Crystal	Symmetry	Method	Remark	Highest-frequency Γ mode without LO–TO splitting [cm⁻¹]
thallium metaniobate (TlNbO3)	Fd-3m	ML-r2SCANh	without LO-TO splitting	775
La5Y2Tm4Lu6Bi3O40	C2/c	ML-DFT (r2SCAN)	without LO-TO splitting	797
C8H14CdCl2N6O2	P-1	ML-PBE0	without LO-TO splitting	3538
C1 Fe3 Mg1	R-3m	ML-DFT (r2SCAN)	without LO-TO splitting	716
Ga1 O48 Si22 V1	C2	ML-DFT (r2SCAN)	without LO-TO splitting	1277
TeAlGe	P-6m2	ML-DFT (r2SCAN)	without LO-TO splitting	412
RbMnO2	R-3m	ML-r2SCANh	without LO-TO splitting	582
B26 Be2 Hf1 Mg3	P-1	ML-DFT (r2SCAN)	without LO-TO splitting	1121
Bi2 Ca1 O6 Ti1	P1	ML-DFT (r2SCAN)	without LO-TO splitting	738
Ag3 Ge2 P6 Si3	I-43m	ML-DFT (r2SCAN)	without LO-TO splitting	474
WSi31	Cm	ML-DFT (r2SCAN)	without LO-TO splitting	515
Mg1 Mn4 Se6 Zn1	Cmm2	ML-DFT (r2SCAN)	without LO-TO splitting	276
Ca3 O9 Si1 Ti2	I4/mmm	ML-DFT (r2SCAN)	without LO-TO splitting	918
Nb2Co2PtSb	I-42d	ML-DFT (r2SCAN)	without LO-TO splitting	257
Bi1 Co1 Fe1 Na1 O5	P422	ML-r2SCAN+U	without LO-TO splitting	677
Ag2CrCl5·H2O	Pnma	ML-r2SCAN+U	without LO-TO splitting	3474